Machine-learning estimates, not calculations

{"formula": "4H-SiC", "sg": "P6_3mc", "case": "complex formed by the F interstitial and the Na interstitial", "xc": "ML-estimated HSE06 hybrid DFT", "binding energy (positive if they attract) (between neutral defects) [eV]": 4}
{"formula": "wurtzite AlN", "sg": "P63mc", "case": "Sc on Al's site next to Si on N's site", "xc": "ML-HSE06 hybrid DFT", "remark": "shallow levels aren't counted", "transition level above valence band (0/-1) [eV]": 2.74}
{"formula": "rhombohedral LaAlO3", "sg": "R-3c", "case": "Mn on Al's site next to Sb on La's site", "xc": "ML-HSE06 hybrid DFT", "binding energy (positive if they attract) (Mn_Al(+1) + Sb_La(+2) → Mn_Al–Sb_La(+3)) [eV]": 0.06}
{"formula": "ordered Hf0.5Zr0.5O2", "sg": "Pc", "case": "complex formed by B incorporated on the Zr sublattice and the Mn interstitial, chemically ordered alloy", "xc": "surrogate HSE06 hybrid DFT", "remark": "shallow levels aren't counted", "transition level above valence band (+4/+3) [eV]": 1.07}
{"formula": "α-quartz SiO2", "case": "complex formed by Mg incorporated on the Si sublattice and Zn incorporated on the Si sublattice", "xc": "ML-predicted HSE06 hybrid DFT", "remark": "shallow levels aren't counted", "transition level above valence band (0/-1) [eV]": 2.31}
{"formula": "hexagonal La2O3", "sg": "P-3m1", "case": "La on O's site next to a vacancy of O", "xc": "ML-HSE06 hybrid DFT", "binding energy (positive if they attract) (La_O(-1) + v_O(-2) → La_O–v_O(-3)) [eV]": 1.18}
{"formula": "ZnO", "case": "complex formed by P incorporated on the Zn sublattice and the H interstitial", "xc": "ML-estimated HSE06 hybrid DFT", "binding energy (positive if they attract) (P_Zn(+1) + H_i(+1) → P_Zn–H_i(+2)) [eV]": 0.13}
{"formula": "GaN", "case": "complex formed by B incorporated on the Ga sublattice and Ta incorporated on the Ga sublattice", "xc": "surrogate HSE06 hybrid DFT", "remark": "shallow levels aren't counted", "transition level above valence band (+1/0) [eV]": 2.91}
{"formula": "beta-Ga2O3", "case": "complex formed by Cd incorporated on the Ga sublattice and F incorporated on the O sublattice", "xc": "estimated HSE06 hybrid DFT", "binding energy (positive if they attract) (Cd_Ga(-1) + F_O(+1) → Cd_Ga–F_O(0)) [eV]": 0.81}
{"formula": "InP", "case": "complex formed by Al incorporated on the In sublattice and O incorporated on the P sublattice", "xc": "estimated HSE06 hybrid DFT", "remark": "shallow levels aren't counted", "transition level above valence band (+1/0) [eV]": 1.22}
{"formula": "GaAs", "case": "complex formed by Lu incorporated on the Ga sublattice and a missing Ga atom", "xc": "ML-predicted HSE06 hybrid DFT", "remark": "shallow levels aren't counted", "transition level above valence band (0/-1) [eV]": 0.23}
{"formula": "monoclinic ZrO2", "sg": "P21/c", "case": "Lu on Zr's site next to Si on Zr's site", "xc": "ML-HSE06 hybrid DFT", "remark": "shallow levels aren't counted", "transition level above valence band (+1/0) [eV]": 0.51}
{"formula": "HfO2", "sg": "Pca2_1", "case": "complex formed by Mn incorporated on the Hf sublattice and Sc incorporated on the Hf sublattice", "xc": "ML-HSE06 hybrid DFT", "binding energy (positive if they attract) (between neutral defects) [eV]": 0.79}
{"formula": "alpha-Al2O3", "sg": "R-3c", "case": "P on O's site next to interstitial C", "xc": "surrogate HSE06 hybrid DFT", "remark": "shallow levels aren't counted", "transition level above valence band (+1/0) [eV]": 3.94}
{"formula": "zinc-blende SiGe", "sg": "F-43m", "case": "Sn on Si's site next to Zr on Si's site, an ordered alloy", "xc": "ML-estimated HSE06 hybrid DFT", "binding energy (positive if they attract) (between neutral defects) [eV]": -0.03}
{"formula": "bixbyite In2O3", "sg": "Ia-3", "case": "complex formed by B incorporated on the In sublattice and Mg incorporated on the In sublattice", "xc": "ML-predicted HSE06 hybrid DFT", "binding energy (positive if they attract) (B_In(+1) + Mg_In(+1) → B_In–Mg_In(+2)) [eV]": 0.52}
{"formula": "GeO2", "sg": "P4_2/mnm", "case": "Pd diffusing interstitially, rutile, q = +1", "xc": "estimated r2SCAN meta-GGA", "migration barrier [eV]": 0.44}
{"formula": "ZrSiO4", "sg": "I41/amd", "case": "La on Zr's site next to Zn on Zr's site", "xc": "ML-HSE06 hybrid DFT", "remark": "shallow levels aren't counted", "transition level above valence band (-2/-3) [eV]": 1.73}
{"formula": "C", "sg": "Fd-3m", "case": "complex formed by substitutional N and the vanadium interstitial", "xc": "ML-estimated HSE06 hybrid DFT", "binding energy (positive if they attract) (N_C(-1) + vanadium_i(0) → N_C–vanadium_i(-1)) [eV]": 3.45}
{"formula": "Si", "case": "complex formed by substitutional Re and the Co interstitial", "xc": "estimated HSE06 hybrid DFT", "remark": "shallow levels aren't counted", "transition level above valence band (+2/+1) [eV]": 0.48}
{"formula": "zircon-type HfSiO4", "case": "complex formed by Ag incorporated on the Hf sublattice and Ti incorporated on the Hf sublattice", "xc": "surrogate HSE06 hybrid DFT", "binding energy (positive if they attract) (Ag_Hf(0) + Ti_Hf(0) → Ag_Hf–Ti_Hf(0)) [eV]": 0.23}
{"formula": "β-Si3N4", "sg": "P6_3/m", "case": "complex formed by Te incorporated on the N sublattice and a missing Si atom", "xc": "ML-predicted HSE06 hybrid DFT", "remark": "shallow levels aren't counted", "transition level below conduction band (+1/0) [eV]": 4.35}
{"formula": "tetragonal rutile SnO2", "case": "complex formed by Ga incorporated on the Sn sublattice and Mg incorporated on the Sn sublattice", "xc": "ML-HSE06 hybrid DFT", "remark": "shallow levels aren't counted", "transition level above valence band (-2/-3) [eV]": 2.02}
{"formula": "CuAu-type In0.5Ga0.5As", "case": "complex formed by C incorporated on the In sublattice and the Cl interstitial, chemically ordered alloy", "xc": "surrogate HSE06 hybrid DFT", "binding energy (positive if they attract) (C_In(+1) + Cl_i(0) → C_In–Cl_i(+1)) [eV]": 1.01}
{"formula": "cubic Y2O3", "case": "complex formed by F incorporated on the O sublattice and Na incorporated on the Y sublattice", "xc": "ML-estimated HSE06 hybrid DFT", "binding energy (positive if they attract) (F_O(+1) + Na_Y(0) → F_O–Na_Y(+1)) [eV]": 0.54}
{"formula": "hexagonal BN", "case": "complex formed by Cl incorporated on the N sublattice and F incorporated on the N sublattice", "xc": "estimated HSE06 hybrid DFT", "binding energy (positive if they attract) (Cl_N(+2) + F_N(+2) → Cl_N–F_N(+4)) [eV]": -2.61}
{"formula": "InGaZnO4", "sg": "P2/m", "case": "complex formed by La incorporated on the In sublattice and Na incorporated on the Ga sublattice, chemically ordered alloy", "xc": "estimated HSE06 hybrid DFT", "binding energy (positive if they attract) (between neutral defects) [eV]": 0.24}
{"formula": "2H-WS2", "sg": "P6_3/mmc", "case": "complex formed by Cu incorporated on the W sublattice and Ga incorporated on the S sublattice", "xc": "ML-HSE06 hybrid DFT", "binding energy (positive if they attract) (Cu_W(0) + Ga_S(+1) → Cu_W–Ga_S(+1)) [eV]": 1.66}
{"formula": "fluorite CaF2", "case": "complex formed by a missing F atom and the K interstitial", "xc": "ML-HSE06 hybrid DFT", "remark": "shallow levels aren't counted", "transition level above valence band (+2/+1) [eV]": 6.78}
{"formula": "CdTe", "sg": "F-43m", "case": "P migration by the interstitial mechanism, zinc-blende, charge -1", "xc": "surrogate r2SCAN meta-GGA", "migration barrier [eV]": 0.73}